Surrogate-model predictions

surrogate HSE06 predicts that the first-neighbour pair formed by Ba occupying one W site and the Nb-on-W substitution in bulk 2H-WS2 has a binding energy when E_F lies at mid-gap of -0.08 eV.
ML-r2SCAN predicts that the Lu_Si-V_Si pair in charge state +1 in SiC (P63mc) (4H) has an energy barrier for diffusion (excluding formation) of 5.09 eV.
ML-estimated HSE06 predicts that W on Hf's site next to interstitial Ni in HfO2 (Pca21) has a binding energy (positive if they attract) (between neutral defects) of 0.62 eV.
estimated HSE06 gives a nearest-neighbor pair of substitutional nitrogen on the arsenic sublattice and boron in place of one gallium atom in CuAu-I ordered InGaAs2 (P-4m2) (an ordered alloy) a binding energy (positive if they attract) (between neutral defects) of -0.5 eV.
ML-predicted HSE06 gives a vacant scandium site beside carbon at an oxygen site in C-type Sc2O3 (remark: shallow levels aren't counted) a E(-1/-3) − E_VBM of 4.39 eV.
ML-predicted HSE06 predicts that interstitial Cl next to interstitial H in rhombohedral LaAlO3 has a complex binding energy with E_F at mid-gap of 0.42 eV.
ML-predicted HSE06 gives a nearest-neighbor pair of an extra, interstitial Cu atom and Sr on the La site in hexagonal La2O3 (P-3m1) (remark: shallow levels aren't counted) a ε(0/-2) measured down from the conduction band edge of 0.67 eV.
ML-HSE06 gives a complex of Al substituting for Zn and a F interstitial in wurtzite ZnO a binding energy (positive if they attract) (Al_Zn(+1) + F_i(-1) → Al_Zn–F_i(0)) of 0.76 eV.
surrogate HSE06 predicts that the La_Mg-V_Mg pair in rock-salt MgO (remark: shallow levels aren't counted) has a ε(+1/0) above the valence band maximum of 0.51 eV.
ML-estimated HSE06 gives K substituting for Sn with the Ca_Sn substitutional defect as its nearest neighbour in rutile SnO2 a binding energy, neutral complex from neutral partners of 2.3 eV.
surrogate r2SCAN predicts that S on interstitial sites, q = +2 in litharge-type SnO has a diffusion barrier of 1.06 eV.
estimated r2SCAN predicts that W hopping via vacancies in TaN (P-6m2) (WC-type, on N's site, paired with a vacancy of N) has a migration barrier of 4.88 eV.
surrogate HSE06 gives substitutional Cd on the Al sublattice beside a C_Al substitution in sapphire (Al2O3) (remark: shallow levels aren't counted) a +3/+2 ionization level above the VBM of 0.13 eV.
ML-predicted HSE06 gives Nb replacing a Hf atom next to Y at a Si site in zircon-type HfSiO4 a binding energy of the +2 complex of 0.27 eV.
ML-predicted r2SCAN predicts that interstitial Zn atoms [0] in wurtzite GaN has a migration barrier of 0.72 eV.
ML-HSE06 gives a complex of S replacing an O atom and substitutional Sn on the Cu sublattice in cuprite Cu2O a binding energy with pair and constituents neutral of -0.02 eV.